Estimates, from a fitted model

Columns: ML-estimated bulk modulus B [gigapascals]; ML-estimated shear modulus μ [GPa]; ML-estimated Debye characteristic temperature [K]; ML-estimated highest zone-centre phonon frequency [cm⁻¹]; ML-estimated energy of formation [eV/atom]
Ta2Ge: 210 110 345 276 -0.38
Ir6Se: 280 120 315 239 0.07
Ir0.02C0.98S2: 5.2 3.0 144 1540 0.20
CsSn5Cl11: 19 9 160 270 -1.26
Pmmn SiBrO: 14 11 204 1067 -1.84
Na2Te3Zr: 24 14 176 212 -1.10
RbP: 19 9 187 430 -0.50
Fe3SnS4: 59 32 302 383 -0.53
Pm-3m Sc0.5Zr0.2F3.8: 19 13 289 753 -2.81
Ga3Cd: 54 18 211 184 0.00
Be0.03La0.97H1.9: 63 36 342 1061 -0.70
V0.71Cr0.29: 180 53 428 318 -0.03
R-3c Mg3Co2O6: 190 90 598 638 -2.27
Ti3Al0.95N0.15C1.8: 170 130 755 675 -0.89
Ti2AlC0.2N0.8: 170 120 719 628 -1.12
Fe3Ag4Pb2I3O16: 71 24 244 715 -0.87
ErWC2: 220 130 440 796 -0.46
Mg3Zr3Ga6Pd11Pt2: 140 45 254 278 -0.78
TbH2I: 39 23 226 1202 -1.00
Ho2Si3.76Ge0.24N6C: 160 110 623 1116 -1.37
Ba0.8Sr0.2LaNiO4: 120 58 358 647 -2.69
Yb2Sn4SeS6: 47 24 225 287 -1.05
C2/c Rb3P11: 13 8.0 189 582 -0.32
MgBa2Se3: 42 22 215 246 -2.05
ErBe13: 120 120 885 870 -0.18
Ba6Hf3Co2F30: 51 25 287 611 -3.78
Pm-3m Pd2.3648Ni0.5912Au0.092Sn0.952: 170 60 300 222 -0.46
Cmc21 Bi3AlS6: 41 20 207 431 -0.55
ZnBrF: 32 17 224 406 -1.85
LuBSeO2: 54 21 227 1463 -2.65
SrMnH9: 32 24 434 2110 -0.16
GaGeP: 79 54 414 384 -0.35